Neural-network predictions for real and hypothetical materials

When glassy Nb2O5-Al2O3-BaO (32.1 mol% Al2O3 and 11.3 mol% BaO, balance Nb2O5) is calculated with ML-r2SCAN+rVV10 (remark: a learned potential made the glass), the formation energy per atom is -2.99 eV atom⁻¹.

When amorphous Ti56Si44 oxide is calculated with ML-r2SCAN+rVV10 (remark: a learned potential made the glass), the formation energy per atom is -3.12 eV atom⁻¹.

When glassy Bi0.6Y0.4O1.5 is calculated with ML-r2SCAN+rVV10 (remark: a learned potential made the glass), the formation energy per atom is -2.31 eV atom⁻¹.

We ran ML-r2SCAN+rVV10 on glassy Hf0.72Si0.16La0.12OxNy (N/(N+O) = 0.5) (remark: a learned potential made the glass) and found that its formation energy per atom is -2.59 eV atom⁻¹.

We ran ML-r²SCAN on glassy Fe4Te29W67 (remark: a learned potential made the glass) and found that its formation energy per atom is 0.35 eV atom⁻¹.

We ran ML-r2SCAN+rVV10 on glassy Si0.61B0.39OxNy (N/(N+O) = 0.9) (remark: a learned potential made the glass) and found that its formation energy per atom is -1.17 eV atom⁻¹.

When glassy H0.54Si0.46 (mass density 1.983 g cm⁻³) is calculated with ML-r2SCAN+rVV10 (remark: a learned potential made the glass), the formation energy per atom is 0.18 eV atom⁻¹.

When glassy Al53B47 (mass density 2.259 g cm⁻³) is calculated with ML-r2SCAN+rVV10 (remark: a learned potential made the glass), the formation energy per atom is 0.18 eV atom⁻¹.

When amorphous Zn75Sc25 oxide is calculated with ML-r2SCAN+rVV10 (remark: a learned potential made the glass), the formation energy per atom is -2.17 eV atom⁻¹.

When glassy B94C6 (mass density 2.326 g cm⁻³) is calculated with ML-r2SCAN+rVV10 (remark: a learned potential made the glass), the formation energy per atom is 0.25 eV atom⁻¹.

We ran ML-r²SCAN on glassy B32Cu3Hf51Si14 (remark: a learned potential made the glass) and found that its formation energy per atom is -0.45 eV atom⁻¹.

We ran ML-r2SCAN+rVV10 on glassy Pb29Sb4Se8Te59 (remark: a learned potential made the glass) and found that its formation energy per atom is -0.13 eV atom⁻¹.